Estimates for ideal, clean interfaces

| Compound | Theory | Remark | Ideal work of separation [J/m²] |
|---|---|---|---|
| LiF(100) (Fm$\bar{3}$m) with a TaO$_2$(100) (P4$_2$/mnm) overlayer | ML-r²SCAN+rVV10 | this method failed a lab check: work of separation | 0.27 |
| Fd-3m HfMo2(100) on Im-3m Nb(100) | ML-r²SCAN+rVV10 | - | 4.88 |
| RuSe$_2$(100) (Pa$\bar{3}$) with an Ag$_2$F(01$\bar{1}$1) (P$\bar{3}$m1) overlayer | ML-r²SCAN+rVV10 | this method failed a lab check: work of separation | 1.04 |
| SrHfO$_3$(010) (Pnma) with a TlBr(110) (Pm$\bar{3}$m) overlayer | ML-r²SCAN+rVV10 | - | 0.79 |
| AgTaF$_6$(001) (P4$_2$/mcm) with a V$_3$Ge(100) (Pm$\bar{3}$n) overlayer | ML-r²SCAN+rVV10 | this method failed a lab check: work of separation | 1.46 |
| WC(11$\bar{2}$0) (P$\bar{6}$m2) with a CuAu$_3$(111) (Pm$\bar{3}$m) overlayer | ML-r²SCAN+rVV10 | - | 3.32 |
| CsCuO(010) (Cmcm) with a ZnGa$_2$O$_4$(111) (Fd$\bar{3}$m) overlayer | ML-r²SCAN+rVV10 | - | 1.79 |
| P2/c InNbO4(010) on P212121 Ag2GeO3(010) | ML-r²SCAN+rVV10 | - | 1.47 |